Machine-learning estimates, not calculations

HfZrO4 (Pc), La on Hf's site next to Li on Zr's site, an ordered alloy by surrogate hybrid DFT (HSE06) (remark: shallow levels aren't counted) => transition level above valence band (+1/0) 0.64 eV
B4 zinc monoxide, Cr_i-Cr_i complex by ML-predicted hybrid DFT (HSE06) => binding energy (positive if they attract) (between neutral defects) 0.79 eV
bixbyite indium sesquioxide, N_O-Sc_In complex by surrogate hybrid DFT (HSE06) => binding energy (positive if they attract) (between neutral defects) -0.06 eV
theta-aluminium oxide, N_O-Cu_i complex by ML-predicted hybrid DFT (HSE06) => binding energy (positive if they attract) (N_O(+1) + Cu_i(+2) → N_O–Cu_i(+3)) -0.41 eV
4H-SiC (P63mc), Si on C's site next to Zn on Si's site by ML-estimated hybrid DFT (HSE06) => binding energy (positive if they attract) (Si_C(0) + Zn_Si(-1) → Si_C–Zn_Si(-1)) 1.02 eV
zinc-blende ZnSe (F-43m), Si_Se-Si_Zn complex by surrogate hybrid DFT (HSE06) => binding energy (positive if they attract) (Si_Se(-1) + Si_Zn(+2) → Si_Se–Si_Zn(+1)) 1.61 eV
baddeleyite-type hafnium dioxide, B_Hf-C_i complex by surrogate hybrid DFT (HSE06) => binding energy (positive if they attract) (between neutral defects) 5.11 eV
β-Ga2O3 (C2/m), Mo on Ga's site next to Si on Ga's site by estimated hybrid DFT (HSE06) (remark: shallow levels aren't counted) => transition level above valence band (+2/+1) 2.81 eV
alpha-quartz GeO2 (P3121), interstitial C next to interstitial Li by ML-estimated hybrid DFT (HSE06) (remark: shallow levels aren't counted) => transition level below conduction band (0/-1) 1.28 eV
anatase (titanium(IV) oxide), Al_Ti-In_Ti complex by ML-estimated hybrid DFT (HSE06) => binding energy (positive if they attract) (Al_Ti(0) + In_Ti(0) → Al_Ti–In_Ti(0)) 0.7 eV
diamond cubic Si (Fd-3m), interstitial Co next to interstitial Cu by ML-estimated hybrid DFT (HSE06) (remark: shallow levels aren't counted) => transition level above valence band (+1/0) 0.74 eV
2H-MoS2 (P63/mmc), Mn on Mo's site next to a vacancy of S by ML-hybrid DFT (HSE06) => binding energy (positive if they attract) (Fermi level at the conduction band's bottom) 0.03 eV